Estimates for ideal, clean interfaces

Formula; Method; Remark; Ideal work of separation (W_sep) [J/m²]
anti-ThCr2Si2-type Gd₂BiO₂(001)/tetragonal MgAs₄(100) interface; ML-r2SCAN+rVV10; this method failed a lab check: work of separation; 1.9